Crystal  Symmetry  Case  Functional  Remark  Result
intermetallic La3Cu4Pd2  C2/m  -  ML-r2SCAN  -  plasma frequency ω_p 3.86 eV
Pd dissolved in Co (hcp) at 600 K  -  -  ML-r2SCAN  -  Gibbs energy of GB segregation -0.26 eV
BaPbSi4O10  P4/ncc  -  ML-HSE06  -  ε_∞ 2.79
BaNbCu7W2O13  P-1  -  ML-r2SCAN  -  clamped-ion permittivity ε_∞ computed with the r2SCAN functional 5.92
Cr5Ag10S6O3(1 0 1) surface  C2/m  -  ML-PBEsol  -  work function Φ 4.56 eV
LaZn2HPdO4  P42/mmc  -  ML-r2SCAN  -  shear modulus μ 39.5 GPa
Mn9Po6AsRh2  P4/n  -  ML-PBEsol with spin–orbit coupling  -  bulk resistivity at room temperature 111 micro-ohm cm
FeSn3Ge3RuO8  Amm2  -  ML-HSE06  -  predicted bandgap 1.30 eV
BaLaGeN3(1 1 1) surface  Cmce  -  ML-r2SCAN  -  surface energy per unit area 0.88 J m⁻²
FePO4 (iron phosphate)  P3_121  -  ML-r2SCAN+U  without LO-TO splitting  highest optical phonon frequency at Γ 1173 cm^-1
MgP2  P43212  Se on P's site  ML-r2SCAN with HSE06 band edges  further charges may be stable  (+/0) CTL above the VBM 1.49 eV
junction between β-(InxGa1−x)2O3 (x = 0.25) and β-(AlxGa1−x)2O3 (x = 0.625), coherently strained to (−201)-oriented β-Al0.75Ga1.25O3  -  -  an ML model of a dielectric-dependent hybrid with spin–orbit coupling  this method failed a lab check  VBM of β-In0.5Ga1.5O3 relative to β-Al1.25Ga0.75O3 0.68 eV
NbAl2Ni3Ir  R-3m  -  ML-r2SCAN  -  incompressibility 205 GPa
In0.375Ga0.625As0.8125Sb0.1875/Al0.625Ga0.375As0.4375Sb0.5625 on GaSb(001)  -  -  ML-HSE06 with spin–orbit coupling  this method failed a lab check  VBM of In0.375Ga0.625As0.8125Sb0.1875 relative to Al0.625Ga0.375As0.4375Sb0.5625 0.12 eV
Tl2Pb2S3 (thallium lead sulfide)  R-3m  native S interstitial (S_i)  ML-r2SCAN with HSE06 band edges  further charges may be stable  (+/0) CTL above the VBM 0.08 eV
junction between In0.5Al0.1875Ga0.3125As and InxGa1−xP (x = 0.0625), coherently strained to (001)-oriented GaP  -  -  ML-HSE06 with spin–orbit coupling  this method failed a lab check  VBM of In0.5Al0.1875Ga0.3125As relative to In0.0625Ga0.9375P 0.75 eV